| Compound | Symmetry | Functional | Lowest plasmon energy ħω_pl [eV] |
|---|---|---|---|
| CaBiH₆Pd | P2, monoclinic | ML-DFT (r2SCAN) | 7.5 |
| Mg₂FePd intermetallic | P4/mmm, tetragonal | ML-DFT (r2SCAN) | 13.0 |
| BaYInGa4Pd2Rh4 | P4/mmm | ML-DFT (r2SCAN) | 12.4 |
| LaPtPdGa intermetallic | P3̄m1, trigonal | ML-DFT (r2SCAN) | 12.3 |
| TaIrB₃ (tantalum iridium boride) | Cmcm, orthorhombic | ML-DFT (r2SCAN) | 23.7 |
| Y₂IrSi₂ (yttrium iridium silicide) | C2/m, monoclinic | ML-DFT (r2SCAN) | 16.6 |
| Sn₆As₃PdS₉ | Cmcm, orthorhombic | ML-r²SCAN+rVV10 | 17.5 |
| CoPdAu₆ intermetallic | Fm3̄m, cubic | ML-DFT (r2SCAN) | 19.7 |
| Nb3CuC2 | P63/mmc | ML-DFT (r2SCAN) | 19.1 |
| SrCu4Al3 | P4/mmm | ML-DFT (r2SCAN) | 13.1 |
| Ti6CN | C2/m | ML-DFT (r2SCAN) | 16.6 |
| PbLaSeS | R3m, rhombohedral | ML-r²SCAN+rVV10 | 3.6 |
| RhAg₂Pd₃ intermetallic | Cmmm, orthorhombic | ML-DFT (r2SCAN) | 11.1 |
| Nb12GaGe3 | Fm-3 | ML-DFT (r2SCAN) | 20.1 |
| LaTi₃Si (lanthanum titanium silicide) | I4mm, tetragonal | ML-DFT (r2SCAN) | 14.4 |
| GaZn4N2S | P-6m2 | ML-DFT (r2SCAN) | 8.6 |
| Ba3Sr3B4 | R3m | ML-DFT (r2SCAN) | 7.2 |
| Ni₂CuZn₈ intermetallic | C2/m, monoclinic | ML-DFT (r2SCAN) | 13.4 |
| AlRuGa₅ intermetallic | P4/mmm, tetragonal | ML-DFT (r2SCAN) | 15.5 |
| Mg₄Mn₄Ga₃SiRh₂ | I4mm, tetragonal | ML-DFT (r2SCAN) | 15.7 |
| YAu₄Al₂ intermetallic | I4/mmm, tetragonal | ML-DFT (r2SCAN) | 12.3 |
| Ni₃InMgCa₂ intermetallic | R3̄m, rhombohedral | ML-DFT (r2SCAN) | 11.3 |
| MnRuZn₂ intermetallic | Pmma, orthorhombic | ML-DFT (r2SCAN) | 15.3 |
| ZrNb₇B₇C₂ | Cm, monoclinic | ML-DFT (r2SCAN) | 22.5 |